Estimated by a model fitted to DFT

compound & functional & remark & interfacial work of separation [J/m2] \\
\hline
Cs$_2$O(0001) [R$\bar{3}$m] grown on K$_2$Se(111) [Fm$\bar{3}$m] & estimated r2SCAN+rVV10 & - & 0.15 \\
TiIr$_3$(110) [Pm$\bar{3}$m] grown on NaInSe$_2$(01$\bar{1}$2) [R$\bar{3}$m] & estimated r2SCAN+rVV10 & this method failed a lab check: work of separation & 2.21 \\
Ag(001) on Li-ended LiAlO2(101) (γ-LiAlO2 structure) & estimated r2SCAN+rVV10 & this method failed a lab check: a work of adhesion's change between two substrates & 0.5 \\
Pb(111)/corundum-type In$_2$O$_3$(0001) interface & estimated r2SCAN+rVV10 & this method failed a lab check: a work of adhesion's change between two substrates & 0.96 \\
Pm-3n Mo3Ge(100) on Fm-3m Xe(100) & estimated r2SCAN+rVV10 & this method failed a lab check: work of separation & 0.29 \\
Pt$_2$Si(101) [I4/mmm] grown on BaHfN$_2$(001) [P4/nmm] & estimated r2SCAN+rVV10 & this method failed a lab check: work of separation & 1.25 \\
TbHg(111) [Pm$\bar{3}$m] grown on ScAuSn(110) [F$\bar{4}$3m] & estimated r2SCAN+rVV10 & this method failed a lab check: work of separation & 2.24 \\
Au(111)/Zr-terminated SrZrO$_3$(101) interface & estimated r2SCAN+rVV10 & this method failed a lab check: a work of adhesion's change between two substrates & 1 \\
Im-3m Fe(110) on R32 Ni3S2(10-11) & estimated r2SCAN+rVV10 & - & 2.98 \\
Zr$_3$Te(110) [I$\bar{4}$] grown on Ir$_2$P(100) [Fm$\bar{3}$m] & estimated r2SCAN+rVV10 & - & 6.32 \\
Co$_2$MnSi(111) [Fm$\bar{3}$m] grown on Ni$_3$S$_2$(10$\bar{1}$1) [R32] & estimated r2SCAN+rVV10 & - & 2.84 \\
P6422 TaSi2(10-10) on R-3m PtCoO2(0001) & estimated r2SCAN+rVV10 & - & 5.73 \\
Ti$_4$O$_5$(001) [I4/m] grown on Ni$_3$Si(100) [Pm$\bar{3}$m] & estimated r2SCAN+rVV10 & - & 3.19 \\
Ca(111)/Mo$_2$B(101) interface & estimated r2SCAN+rVV10 & this method has passed no lab check, and failed one on pairs that react & 2.48 \\
WC(10$\bar{1}$0) [P$\bar{6}$m2] grown on FeP$_2$(001) [Pnnm] & estimated r2SCAN+rVV10 & this method failed a lab check: work of separation & 3.53 \\
HfMo$_2$(100) [Fd$\bar{3}$m] grown on Hf(0001) [P6$_3$/mmc] & estimated r2SCAN+rVV10 & - & 4.27 \\
In$_2$Ge$_2$O$_7$(010) [C2/m] grown on Ag$_3$PS$_4$(010) [Pmn2$_1$] & estimated r2SCAN+rVV10 & - & 0.6 \\
Pb(111)/VN(110) interface & estimated r2SCAN+rVV10 & this method has passed no lab check, and failed one on pairs that react & 1.52 \\
Co(0001) [P6$_3$/mmc] grown on CdSnAs$_2$(110) [I$\bar{4}$2d] & estimated r2SCAN+rVV10 & this method failed a lab check: work of separation & 2.05 \\
P-6m2 MoP(10-11) on P21/m ZrS3(001) & estimated r2SCAN+rVV10 & this method failed a lab check: work of separation & 1.25 \\
BaPdS$_2$(110) [Cmcm] grown on SrBi$_2$Ta$_2$O$_9$(110) [Cmc2$_1$] & estimated r2SCAN+rVV10 & - & 0.88 \\
WP$_2$(010) [Cmc2$_1$] grown on W$_5$Si$_3$(100) [I4/mcm] & estimated r2SCAN+rVV10 & - & 2.33 \\
YAg(100) [Pm$\bar{3}$m] grown on TaN(10$\bar{1}$0) [P$\bar{6}$2m] & estimated r2SCAN+rVV10 & - & 4.1 \\
Nb$_5$Ge$_3$(101) [I4/mcm] grown on CaNb$_2$O$_4$(010) [Pbcm] & estimated r2SCAN+rVV10 & this method failed a lab check: work of separation & 1.42 \\
P63/mmc Mg(10-10) on Fm-3m CaTe(100) & estimated r2SCAN+rVV10 & this method failed a lab check: work of separation & 0.47 \\
Pd$_3$B(001) [Pnma] grown on HfB$_2$(0001) [P6/mmm] & estimated r2SCAN+rVV10 & - & 4.77 \\
Hf(0001)/Ta$_3$N$_5$(110) interface & estimated r2SCAN+rVV10 & this method failed its lab check & 3.23 \\
4H SiC(0001)A grown on MgB$_7$(001) [Imma] & estimated r2SCAN+rVV10 & - & 3.53 \\
Ni(001)/LaPO$_4$(001) interface & estimated r2SCAN+rVV10 & this method failed a lab check: a work of adhesion's change between two substrates & 1.14 \\
VB$_2$(10$\bar{1}$1) [P6/mmm] grown on AlGaN$_2$(010) [Pmc2$_1$] [wurtzite (10-10)] & estimated r2SCAN+rVV10 & this method failed a lab check: work of separation & 1.69 \\
TaP(103) [I4$_1$md] grown on ZrO$_2$(110) [Fm$\bar{3}$m] & estimated r2SCAN+rVV10 & this method failed a lab check: work of separation & 1.21 \\
Pb(001)/Al-terminated V$_2$AlC(0001) interface & estimated r2SCAN+rVV10 & this method has passed no lab check, and failed one on pairs that react & 1.38 \\